amorphous In₂₇.₁Zn₇.₇Si₅.₇O₅₉.₆ by ML-r2SCAN+rVV10 (remark: a learned potential made the glass) => density 6.08 g/cm³
Cs₄Sb₆TeAs₆S (space group P1̄, triclinic), point defect Ti_{Cs} by an ML model of the study of a defect (r2SCAN, against HSE06's band edges) (remark: further charges may be stable) => defect's formation energy in mid-gap, under the growth that favours it 2.95 eV